Estimates from a network trained on simulations (not simulated directly):

non-crystalline GaSbTeSe (atomic ratio Ga:Sb:Te:Se = 15:20:52:13) / ML-r²SCAN+D3 (remark: a learned potential made the glass) / formation energy -0.15 eV/atom
non-crystalline Si27La7.6O65.4 / ML-DFT-r2SCAN (remark: a learned potential made the glass) / formation energy -3.09 eV/atom
non-crystalline Si–Al–Ta–O–N (20.8 at.% Si, 15.4 at.% Al, 2.3 at.% Ta, 43 at.% O and 18.4 at.% N) / ML-DFT-r2SCAN (remark: a learned potential made the glass) / formation energy -2.35 eV/atom
non-crystalline Ta–Si–Sc–Al–O–N (12.5 at.% Ta, 10.7 at.% Si, 9.7 at.% Sc, 2.9 at.% Al, 49.4 at.% O and 14.8 at.% N) / ML-DFT-r2SCAN (remark: a learned potential made the glass) / formation energy -2.65 eV/atom
amorphous Si62Y26Mg12 oxide / ML-DFT-r2SCAN (remark: a learned potential made the glass) / formation energy -3.15 eV/atom
amorphous Al66Mg21Si7Ti6 oxide / ML-DFT-r2SCAN (remark: a learned potential made the glass) / formation energy -3.07 eV/atom
non-crystalline Si–Ti–Ta–O–N (33.9 at.% Si, 1.1 at.% Ti, 1.1 at.% Ta, 46.7 at.% O and 17.3 at.% N) / ML-DFT-r2SCAN (remark: a learned potential made the glass) / formation energy -2.32 eV/atom
amorphous La49Si43Al8 oxide / ML-DFT-r2SCAN (remark: a learned potential made the glass) / formation energy -3.39 eV/atom
non-crystalline AsTe (atomic ratio As:Te = 36:64) / ML-r²SCAN+D3 (remark: a learned potential made the glass) / formation energy 0.12 eV/atom
non-crystalline Ta–Si–Y–O (16.3 at.% Ta, 8 at.% Si, 7.7 at.% Y and 68.1 at.% O) / ML-DFT-r2SCAN (remark: a learned potential made the glass) / formation energy -3.13 eV/atom
non-crystalline GeSiAsSe (atomic ratio Ge:Si:As:Se = 25:6:35:34) / ML-r²SCAN+D3 (remark: a learned potential made the glass) / formation energy -0.06 eV/atom
non-crystalline La–Si–Y–Ti–O–N (17.2 at.% La, 10.2 at.% Si, 10.2 at.% Y, 3.3 at.% Ti, 40.7 at.% O and 18.3 at.% N) / ML-DFT-r2SCAN (remark: a learned potential made the glass) / formation energy -2.83 eV/atom
non-crystalline Si–Mg–La–O (26.7 at.% Si, 6.8 at.% Mg, 2.5 at.% La and 64 at.% O) / ML-DFT-r2SCAN (remark: a learned potential made the glass) / formation energy -2.97 eV/atom
amorphous S76Sc13Y11 oxynitride with 19% N / ML-DFT-r2SCAN (remark: a learned potential made the glass) / formation energy -2.17 eV/atom
non-crystalline SiAsTeSe (atomic ratio Si:As:Te:Se = 12:20:41:27) / ML-r²SCAN+D3 (remark: a learned potential made the glass) / formation energy -0.04 eV/atom
amorphous Si90Al10 oxynitride with 27% N / ML-DFT-r2SCAN (remark: a learned potential made the glass) / formation energy -2.33 eV/atom